compound & theory & remark & work of separation [J/m²] \\
\hline
2L-SnSe & ML-r2SCAN+rVV10 & this method failed a lab check & 0.494 \\
2L-LuHCl & ML-r2SCAN+rVV10 & this method failed a lab check & 0.236 \\